# Properties predicted by machine learning for materials that may not exist (not simulated directly)

With ML-hybrid DFT (HSE06), we obtain for Cd2YKTe4 (P-3m1) a predicted bandgap energy of 1.92 eV.

With ML-RPBE, we obtain for the (201) surface of CuGeSe3 (P21/m) a DFT-RPBE adsorption energy E_ads of H of 0.04 eV.

Calculations on Cr4FeCaO8 (Cm) with ML-r2SCAN+U and HSE06 yield a static relative permittivity of 13.9.

Calculations on the AlSb/In0.125Ga0.875As0.125Sb0.875 heterojunction grown on InP(001) with ML-HSE06+SOC (remark: this method failed a lab check) yield a valence-band edge of AlSb above that of In0.125Ga0.875As0.125Sb0.875 of -0.41 eV.